# Neural-network predictions (not first-principles results)

1. La₂Zr₂O₇ [Fd3̄m], Co at the Zr position, in the growth that favours it most: ML-r2SCAN with HSE06 band edges (remark: further charges may be stable) defect formation energy at the valence band maximum (q = +2) -0.53 eV